These calculated values have been blurred a little, so none is exact.

The short answer is that the approximate r2SCAN with HSE06 band edges Schottky barrier height for electrons for the Y3Si5/AlP (001) contact (remark: this method failed a lab check: a barrier's change between two contacts on one III–V crystal; this method failed a lab check: a barrier's change between two nitrides or other such compounds on Si or Ge) is 0.76 eV.
Entry for a complex of Si incorporated on the Hf sublattice and Si incorporated on the Hf sublattice in baddeleyite-type HfO2: approximate hybrid DFT (HSE06) binding energy Eb (neutral defects, isolated defects minus complex) = 0.82 eV.
Estimated migration energy barrier Em parallel to the (0 0 1) plane for Hf migration by the interstitial mechanism in SnO (P4/nmm, tetragonal, charge +2) (remark: r2SCAN's barrier changed by +0.37 eV from the smaller supercell to the larger, so it may not be converged in the cell's size; In r2SCAN a form with the displaced host atom further from the guest, or the host further rearranged, lies up to 0.5 eV below the lowest compact form) (approximate DFT (r2SCAN)): 1.72 eV.
Approximate r2SCAN+rVV10 with HSE06 band edges puts the Ec(Mo0.5W0.5Se2) - Ec(MoTe2) for a Mo0.5W0.5Se2/MoTe2 van der Waals heterostructure at about 0.0 eV.
Within the approximate DFT (r2SCAN) approximation, the ΔG_seg (bulk → GB) for Ni alloyed with B (T = 500 K) takes the value about -1.47 eV.
Based on approximate DFT (r2SCAN), the binding energy Eb ((As_Ge–V_Ge)⁺ formed from As_Ge⁺ + V_Ge⁰, isolated defects minus complex) for a complex of the Ge vacancy and As incorporated on the Ge sublattice in tetragonal GeO2 (remark: As_Ge–v_Ge(+1) can rearrange into a lower defect; the host may rearrange around As_Ge–v_Ge(+1); As_Ge–v_Ge can rearrange into a lower defect; v_Ge(0) can rearrange into a lower defect; the host may rearrange around v_Ge(0); v_Ge can rearrange into a lower defect) is estimated at 0.43 eV.
We consider an Ag (001)/Al2O3 (100) (β-gallia structure) stack (remark: this method failed a lab check: a work of adhesion's change between two substrates), for which the approximate r2SCAN+rVV10 ideal work of separation is 0.29 J/m^2.
Property: average segregation energy per defect; system: a Σ = 5 (210) boundary in iridium containing silicon in interstitial void 1; approximate HSE06 (Ansatz, on a learned potential's structure, mesh ang: 24) value: about -1.29 eV.
For orthorhombic Ag3Sn (001)/trigonal Sm2O2S (01-11) (remark: this method failed a lab check: work of separation), we find the approximate r2SCAN+rVV10 ideal work of separation to be about 0.7 J/m^2.
If approximate hybrid DFT (HSE06) is used for a complex of a substitutional Sn dopant and a substitutional Si dopant in alpha-Ge, the resulting binding energy Eb (neutral defects, isolated defects minus complex) is about 0.46 eV.
Next is interstitial As (As_i) diffusion in wurtzite GaN (P6_3mc, q=-1) (remark: In r2SCAN a form with the displaced host atom further from the guest, or the host further rearranged, lies up to 0.3 eV below the lowest compact form), where approximate DFT (r2SCAN) puts the migration energy barrier Em parallel to the (0 0 1) plane at about 1.36 eV.
For the solute segregation energy ΔE_seg referenced to a bulk-like site in Ge of Bi in place of Ge or Si at the interface of Si0.5Ge0.5 on Ge(001) (1.55×10¹⁴ per cm²) (remark: the alloy is an ordered stand-in), approximate DFT (r2SCAN) yields about -0.06 eV.
In the approximate r2SCAN with HSE06 band edges description of the WSi2/ZnO (000-1) contact (remark: this method failed its lab check), the Schottky barrier height for holes is about 2.16 eV.
